Estimates from a network trained on simulations for possibly hypothetical materials (not calculations):

We ran ML-HSE06 on Pd4Mg3Cr2N6 (space group C2/m) and found that its estimated band gap is 0.00 eV. When CoK<sub>2</sub>O<sub>6</sub>Pt<sub>2</sub> (space group C2/m) is calculated with ML-HSE06, the estimated band gap is 3.32 eV. When Br<sub>5</sub>Cl<sub>2</sub>Tl<sub>4</sub>Y (space group P2<sub>1</sub>2<sub>1</sub>2<sub>1</sub>) is calculated with ML-HSE06, the estimated band gap is 4.06 eV. When B<sub>2</sub>MgO<sub>6</sub>Pb<sub>2</sub> (space group C2/m) is calculated with ML-G0W0 with spin-orbit coupling, the estimated band gap is 4.15 eV. When AlCa<sub>7</sub>Ce<sub>8</sub>H<sub>48</sub>Re<sub>8</sub> (space group F-43m) is calculated with ML-HSE06, the estimated band gap is 0.45 eV. When BaCrLaO<sub>6</sub>Ti (space group Pc) is calculated with ML-HSE06, the estimated band gap is 3.59 eV. When CrNb<sub>4</sub>S<sub>8</sub> (space group C2/m) is calculated with ML-HSE06, the estimated band gap is 0.00 eV. We ran ML-HSE06 on TlTbAs2O7·2H2O (space group P21/c) (remark: 4f levels left out) and found that its estimated band gap is 5.48 eV. We ran ML-HSE06+D3 on AsCu<sub>2</sub>O<sub>5</sub> (space group P-1) and found that its estimated band gap is 1.53 eV. When BiCrS<sub>2</sub> (space group P2/c) is calculated with ML-HSE06, the estimated band gap is 0.00 eV. We ran ML-DD-r²SCANH with spin-orbit coupling on B<sub>2</sub>IN<sub>3</sub>Sr<sub>2</sub> (space group P2<sub>1</sub>) and found that its estimated band gap is 5.03 eV. When Br<sub>8</sub>Cl<sub>3</sub>IIn<sub>3</sub>Tl (space group P-1) is calculated with ML-HSE06, the estimated band gap is 2.17 eV. When NbO<sub>4</sub>RaRb (space group P4/nmm) is calculated with ML-HSE06, the estimated band gap is 3.14 eV. When AgCO<sub>3</sub>Rb (space group Pcca) is calculated with ML-HSE06, the estimated band gap is 3.93 eV. When Hf<sub>2</sub>InMgNa<sub>2</sub>S<sub>7</sub> (space group Cm) is calculated with an ML model of an optimally tuned hybrid with spin-orbit coupling, the estimated band gap is 1.37 eV. We ran ML-HSE06 on C<sub>17</sub>ClN<sub>2</sub>OZn<sub>13</sub> (space group P-1) and found that its estimated band gap is 0.03 eV. We ran ML-HSE06 on HfUTi2Cr2Mo3O24 (space group P21/m) and found that its estimated band gap is 3.29 eV. When GeSSe (space group P2<sub>1</sub>/c) is calculated with ML-G0W0 with spin-orbit coupling, the estimated band gap is 3.08 eV. When Cs<sub>2</sub>F<sub>9</sub>GaZn<sub>3</sub> (space group R3m) is calculated with ML-HSE06, the estimated band gap is 5.23 eV. We ran ML-HSE06 on Cd<sub>2</sub>OS (space group Cmc2<sub>1</sub>) and found that its estimated band gap is 1.13 eV. When HfIn<sub>4</sub>S<sub>6</sub>Se<sub>2</sub> (space group Pmmn) is calculated with ML-HSE06, the estimated band gap is 1.67 eV. We ran ML-HSE06 on C<sub>2</sub>O<sub>6</sub>SrZn (space group P3c1) and found that its estimated band gap is 5.91 eV. We ran ML-HSE06 on NaO<sub>7</sub>P<sub>2</sub>Rh (space group P2<sub>1</sub>) and found that its estimated band gap is 3.55 eV. We ran ML-HSE06 on La3AgO5 (space group Pbca) and found that its estimated band gap is 3.79 eV.